X1-Lu2SiO5 by ML-r2SCAN => optical index n 1.87